Estimated by a model fitted to DFT

estimated HSE06 run on monoclinic ZrO2 [P21/c], Ba on Zr's site next to C on O's site finished: pair binding energy (Ba_Zr^{0} + C_O^{6+} ⇌ (Ba_Zr-C_O)^{6+}, positive means attraction) = 1.64 eV
estimated HSE06 run on cubic scandium oxide [Ia-3], La_Sc–Al_Sc pair finished: pair binding energy (Al_Sc^{0} + La_Sc^{0} ⇌ (Al_Sc-La_Sc)^{0}, positive means attraction) = 0.39 eV
ML-HSE06 run on diamond cubic silicon, Ni_i–Li_i pair finished: pair binding energy (E_F at midgap, positive means attraction) = 0.08 eV
ML-predicted HSE06 run on β-gallium oxide [C2/m], H_i–Se_O pair finished: pair binding energy (neutral pair from neutral constituents, positive means attraction) = 0.04 eV
ML-HSE06 run on CuAu-type InGaAs2, P_In–F_As pair, alloy in an ordered configuration finished: pair binding energy (F_As^{0} + P_In^{2+} ⇌ (F_As-P_In)^{2+}, positive means attraction) = 1.24 eV
surrogate HSE06 run on alpha-quartz silica, O_i–Be_Si pair finished: pair binding energy (Be_Si^{+} + O_i^{+} ⇌ (Be_Si-O_i)^{2+}, positive means attraction) = 2.66 eV
estimated HSE06 run on bixbyite yttrium oxide, P_O–I_O pair finished: pair binding energy (neutral pair from neutral constituents, positive means attraction) = 3.04 eV
estimated HSE06 run on Si2N2O (disilicon dinitride oxide) [Cmc21], Zn_Si–Ga_Si pair finished: pair binding energy (neutral pair from neutral constituents, positive means attraction) = 0.62 eV
surrogate HSE06 run on 3C-SiC [F-43m], B on Si's site next to Sn on C's site finished: pair binding energy (B_Si^{0} + Sn_C^{+} ⇌ (B_Si-Sn_C)^{+}, positive means attraction) = 2.99 eV
ML-predicted HSE06 run on zincblende aluminum arsenide, Ga_As–Fe_Al pair finished: pair binding energy (neutral pair from neutral constituents, positive means attraction) = 0.7 eV
surrogate HSE06 run on monoclinic hafnium oxide [P21/c], Mn_i–Be_Hf pair finished: pair binding energy (Be_Hf^{2-} + Mn_i^{+} ⇌ (Be_Hf-Mn_i)^{-}, positive means attraction) = 2.15 eV
ML-HSE06 run on molybdenite (molybdenum disulfide) [P63/mmc], Zr_Mo–Si_S pair finished: pair binding energy (Si_S^{0} + Zr_Mo^{2-} ⇌ (Si_S-Zr_Mo)^{2-}, positive means attraction) = -0.09 eV
estimated HSE06 run on B4 zinc oxide, V_Zn–Be_Zn pair finished: pair binding energy (Be_Zn^{0} + V_Zn^{-} ⇌ (Be_Zn-V_Zn)^{-}, positive means attraction) = 0.46 eV
ML-estimated HSE06 run on germanium-I, Co_i–S_Ge pair finished: pair binding energy (neutral pair from neutral constituents, positive means attraction) = 0.74 eV
surrogate HSE06 run on zincblende gallium phosphide [F-43m], Cl_P–Al_Ga pair finished: pair binding energy (neutral pair from neutral constituents, positive means attraction) = 0.33 eV
ML-HSE06 run on cubic cadmium telluride, Ni_i–Mg_Cd pair finished: pair binding energy (neutral pair from neutral constituents, positive means attraction) = 0.13 eV
surrogate HSE06 run on θ-Al2O3 [C2/m], Sr on Al's site next to interstitial F finished: pair binding energy (E_F at midgap, positive means attraction) = 0.2 eV
surrogate HSE06 run on rutile titanium dioxide [P42/mnm], K_i–Be_Ti pair finished: pair binding energy (Be_Ti^{0} + K_i^{+} ⇌ (Be_Ti-K_i)^{+}, positive means attraction) = 0.6 eV
ML-estimated HSE06 run on wurtzite aluminum nitride [P63mc], N_i–Mg_Al pair finished: pair binding energy (Mg_Al^{-} + N_i^{+} ⇌ (Mg_Al-N_i)^{0}, positive means attraction) = 1.02 eV
ML-estimated HSE06 run on InGaZnO4 (IGZO) [P2/m], Al_In–Ag_Zn pair, alloy in an ordered configuration finished: pair binding energy (Ag_Zn^{0} + Al_In^{0} ⇌ (Ag_Zn-Al_In)^{0}, positive means attraction) = 0.22 eV
ML-predicted HSE06 run on hexagonal gallium nitride, Co_i–Ca_Ga pair finished: pair binding energy (Ca_Ga^{-} + Co_i^{+} ⇌ (Ca_Ga-Co_i)^{0}, positive means attraction) = 0.81 eV
ML-predicted HSE06 run on α-SnO [P4/nmm], Cl on O's site next to Zn on Sn's site finished: pair binding energy (Cl_O^{+} + Zn_Sn^{0} ⇌ (Cl_O-Zn_Sn)^{+}, positive means attraction) = 0.34 eV
surrogate HSE06 run on zincblende SiGe, Sn_Ge–N_Ge pair, alloy in an ordered configuration finished: pair binding energy (N_Ge^{0} + Sn_Ge^{0} ⇌ (N_Ge-Sn_Ge)^{0}, positive means attraction) = 0.23 eV
estimated HSE06 run on zincblende gallium antimonide, Zr_Ga–As_Ga pair finished: pair binding energy (As_Ga^{0} + Zr_Ga^{+} ⇌ (As_Ga-Zr_Ga)^{+}, positive means attraction) = 0.22 eV